# Approximate values from a learned model for known or invented materials (not simulated directly)

When a Ga0.5Al0.5As/Ga0.5625Al0.4375As heterostructure, strained to GaP (110) is calculated with ML-HSE06+SOC, the estimated energy gap of Al0.5Ga0.5As is 1.24 eV.
We ran ML-HSE06+SOC on an Al0.75Ga0.25As0.9375Sb0.0625/Ge heterostructure, strained to Si0.93Ge0.07 (110) and found that its estimated energy gap of Al0.75Ga0.25As0.9375Sb0.0625 is 1.04 eV.